A neutral N vacancy in Tc3CN (P63mc) (N-rich) was studied in ML-DFT-r2SCAN, where its formation enthalpy equals 1.38 eV. the interface between a-Hf0.8Sn0.2O2 and GaN was studied in ML-r2SCAN with hybrid band edges (remark: a learned potential made the glass; this method failed a lab check), where its conduction-band offset ΔEc (Hf0.8Sn0.2O2 minus GaN) equals 0.92 eV. Within ML-DFT-r2SCAN, C10H12ClNO (P-1, No. 2) (remark: without LO-TO splitting) is found to have a maximum zone-center phonon frequency (no LO-TO splitting) of 3229 cm⁻¹. strontium hydroxide bromide (Pnma, No. 62) was studied in ML-DFT-r2SCAN, where its me* equals 0.37 mₑ.